Properties predicted by machine learning for possibly hypothetical materials.

crystal; theory; remark; result
InSb/Al0.8125Ga0.1875P on GaAs0.25P0.75(001); ML-HSE06+SOC; this method failed a lab check; valence-band offset (InSb minus Al0.8125Ga0.1875P) 2.37 eV
junction between In0.875Al0.125P0.9375Sb0.0625 and Zn0.6875Cd0.3125S0.25Te0.75 on a (001) GaSb substrate; ML-HSE06+SOC; this method failed a lab check; valence-band offset (In0.875Al0.125P0.9375Sb0.0625 minus Zn0.6875Cd0.3125S0.25Te0.75) 0.03 eV
junction between GaAsSb (50% Sb) and AlAsP (6.25% P) on a (001) InP substrate; ML-HSE06+SOC; this method failed a lab check; valence-band offset (GaAs0.5Sb0.5 minus AlAs0.9375P0.0625) 0.83 eV
GaAs0.25Sb0.75/InAs0.5Sb0.5 on In0.75Al0.25As(001); ML-HSE06+SOC; this method failed a lab check; valence-band offset (GaAs0.25Sb0.75 minus InAs0.5Sb0.5) -0.09 eV
junction between CdTe and Hg0.375Cd0.625S0.25Te0.75 on a (001) Zn0.125Cd0.875Te substrate; ML-HSE06+SOC; this method failed a lab check; valence-band offset (CdTe minus Hg0.375Cd0.625S0.25Te0.75) -0.08 eV
junction between GaAlAs (43.75% Ga) and AlAs on a (001) GaP substrate; ML-HSE06+SOC; this method failed a lab check; valence-band offset (Ga0.4375Al0.5625As minus AlAs) 0.29 eV
junction between AlGaAs (37.5% Al) and In0.1875Ga0.8125As0.1875P0.8125 on a (001) AlAs0.8125Sb0.1875 substrate; ML-HSE06+SOC; this method failed a lab check; valence-band offset (Al0.375Ga0.625As minus In0.1875Ga0.8125As0.1875P0.8125) 0.03 eV
junction between InAsP (31.25% P) and AlSb on a (001) GaSb substrate; ML-HSE06+SOC; this method failed a lab check; valence-band offset (InAs0.6875P0.3125 minus AlSb) -0.27 eV
junction between AlGaN (6.25% Al) and InGaN (6.25% In) on a (0001) GaN substrate; ML-HSE06+SOC; this method failed a lab check; valence-band offset (Al0.0625Ga0.9375N minus In0.0625Ga0.9375N) -0.13 eV
junction between GaAs and AlGaP (93.75% Al) on a (001) AlAs0.375P0.625 substrate; ML-HSE06+SOC; this method failed a lab check; valence-band offset (GaAs minus Al0.9375Ga0.0625P) 1.12 eV
junction between In0.0625Al0.5625Ga0.375As and MgSSe (6.25% Se) on a (110) InAs0.9375Sb0.0625 substrate; ML-HSE06+SOC; this method failed a lab check; valence-band offset (In0.0625Al0.5625Ga0.375As minus MgS0.9375Se0.0625) 1.99 eV
In0.5625Al0.4375As/GaAs on In0.8125Ga0.1875As(110); ML-HSE06+SOC; this method failed a lab check; valence-band offset (In0.5625Al0.4375As minus GaAs) -0.39 eV
junction between AlAsP (62.5% P) and Al0.25Ga0.75P0.5Sb0.5 on a (001) GaAs substrate; ML-HSE06+SOC; this method failed a lab check; valence-band offset (AlAs0.375P0.625 minus Al0.25Ga0.75P0.5Sb0.5) -1.10 eV
Si0.4375Ge0.5625/Si0.6875Ge0.28125Sn0.03125 on Si(001); ML-HSE06+SOC; this method failed a lab check; valence-band offset (Si0.4375Ge0.5625 minus Si0.6875Ge0.28125Sn0.03125) 0.18 eV
Si0.125Ge0.875/Si0.4375Ge0.5625 on Si0.75Ge0.25(001); ML-HSE06+SOC; this method failed a lab check; valence-band offset (Si0.125Ge0.875 minus Si0.4375Ge0.5625) 0.33 eV
junction between AlGaAs (43.75% Al) and MgS on a (001) GaAs substrate; ML-HSE06+SOC; this method failed a lab check; valence-band offset (Al0.4375Ga0.5625As minus MgS) 2.41 eV
junction between GaAsP (50% P) and ZnMgSe (12.5% Zn) on a (001) GaAs substrate; ML-HSE06+SOC; this method failed a lab check; valence-band offset (GaAs0.5P0.5 minus Zn0.125Mg0.875Se) 1.48 eV
AlAs0.125Sb0.875/Hg0.4375Cd0.125Mg0.4375S0.75Se0.25 on AlAs0.25Sb0.75(110); ML-HSE06+SOC; this method failed a lab check; valence-band offset (AlAs0.125Sb0.875 minus Hg0.4375Cd0.125Mg0.4375S0.75Se0.25) 1.37 eV
junction between In0.1875Al0.8125As0.375Sb0.625 and AlSb on a (001) GaSb substrate; ML-HSE06+SOC; this method failed a lab check; valence-band offset (In0.1875Al0.8125As0.375Sb0.625 minus AlSb) -0.10 eV
Si0.4375Ge0.5625/Si0.75Ge0.25 on Ge(001); ML-HSE06+SOC; this method failed a lab check; valence-band offset (Si0.4375Ge0.5625 minus Si0.75Ge0.25) 0.15 eV
junction between Ge and Al0.3125Ga0.6875As0.5625P0.4375 on a (001) Ge substrate; ML-HSE06+SOC; this method failed a lab check; valence-band offset (Ge minus Al0.3125Ga0.6875As0.5625P0.4375) 0.86 eV
junction between ZnCdSe (50% Zn) and Al0.5Ga0.5As0.4375Sb0.5625 on a (001) InP substrate; ML-HSE06+SOC; this method failed a lab check; valence-band offset (Zn0.5Cd0.5Se minus Al0.5Ga0.5As0.4375Sb0.5625) -1.16 eV
junction between In0.25Al0.25Ga0.5As and Ge on a (001) AlAs0.75P0.25 substrate; ML-HSE06+SOC; this method failed a lab check; valence-band offset (In0.25Al0.25Ga0.5As minus Ge) -0.64 eV
junction between In0.125Ga0.875As0.25Sb0.75 and In0.8125Al0.1875As0.8125Sb0.1875 on a (110) In0.375Ga0.625Sb substrate; ML-HSE06+SOC; this method failed a lab check; valence-band offset (In0.125Ga0.875As0.25Sb0.75 minus In0.8125Al0.1875As0.8125Sb0.1875) 0.41 eV